Si24.4P7.7O67.9 glass was studied in ML-r2SCAN+rVV10 (remark: a learned potential made the glass), where its formation energy equals -2.77 eV/atom.
amorphous Sn52Ga21In15Si12 oxide was studied in ML-r2SCAN+rVV10 (remark: a learned potential made the glass), where its formation energy equals -1.94 eV/atom.
amorphous Te79Y21 oxide was studied in ML-r2SCAN+rVV10 (remark: a learned potential made the glass), where its formation energy equals -1.61 eV/atom.
Within ML-r2SCAN+rVV10, Si10Zr9.6Ge9.3Sr6.8O64.4 glass (remark: a learned potential made the glass) is found to have a formation energy of -2.91 eV/atom.
Within ML-r2SCAN+rVV10, La12.5In11.4Si9.9Al4.2O62 glass (remark: a learned potential made the glass) is found to have a formation energy of -2.95 eV/atom.
amorphous Ta51Y28Pb21 oxide was studied in ML-r2SCAN+rVV10 (remark: a learned potential made the glass), where its formation energy equals -3.06 eV/atom.
amorphous Ta95Sn5 oxide was studied in ML-r2SCAN+rVV10 (remark: a learned potential made the glass), where its formation energy equals -2.97 eV/atom.
Within ML-r2SCAN+rVV10, amorphous Si83Cr12Te5 oxide (remark: a learned potential made the glass) is found to have a formation energy of -2.80 eV/atom.